Estimated by a model fitted to DFT

formula & theory & remark & work of separation [J/m²] \\
\hline
F-43m NiMnSb(110) on Pm-3m VIr3(100) & ML-predicted r2SCAN+rVV10 & - & 4.06 \\
Ce(111)/Ti-terminated Mn5Si3-type Ti$_5$Si$_3$(10$\bar{1}$1) stack & ML-predicted r2SCAN+rVV10 & this method has passed no lab check, and failed one on pairs that react & 2.84 \\
Fm$\bar{3}$m LiBr(100)/I$\bar{4}$ ZnGa$_2$Te$_4$(001) interface & ML-predicted r2SCAN+rVV10 & - & 0.27 \\
Fm-3m Al(111) on R-3m CuRhO2(10-11) & ML-predicted r2SCAN+rVV10 & this method failed a lab check: work of separation & 3.07 \\
I4/mcm Ta$_2$B(211)/I4/mmm Ba$_2$SnO$_4$(001) interface & ML-predicted r2SCAN+rVV10 & this method failed a lab check: work of separation & 1.28 \\
Pbcn FeAl$_3$Si$_2$(001)/P6/mmm NdGa$_2$(10$\bar{1}$2) interface & ML-predicted r2SCAN+rVV10 & - & 2.69 \\
Pm-3m Ni3Ge(111) on Im-3m Li(111) & ML-predicted r2SCAN+rVV10 & - & 2.15 \\
P6$_3$/mmc Zr(10$\bar{1}$1)/P$\bar{3}$m1 Sc$_2$C(01$\bar{1}$1) interface & ML-predicted r2SCAN+rVV10 & - & 2.7 \\
Pnma BaI$_2$(100)/I$\bar{4}$2m Cu$_2$WS$_4$(001) interface & ML-predicted r2SCAN+rVV10 & - & 0.19 \\
Fm$\bar{3}$m Cu(110)/Cmcm YGe$_3$(021) interface & ML-predicted r2SCAN+rVV10 & - & 2.58 \\
P6$_4$22 TaSi$_2$(10$\bar{1}$0)/P$\bar{3}$1m Ta$_2$N(0001) interface & ML-predicted r2SCAN+rVV10 & - & 4.47 \\
F$\bar{4}$3m YNiBi(100)/F$\bar{4}$3m TmNiSb(110) interface & ML-predicted r2SCAN+rVV10 & - & 2.07 \\